Machine-learning estimates, not calculations

[surrogate r2SCAN+rVV10] cubic KMgF₃(110) covered by tetragonal CuInS₂(110): work of separation = 0.82 J m⁻²
[surrogate r2SCAN+rVV10] β-WP₂(010) covered by α-W(111): work of separation = 3.71 J m⁻²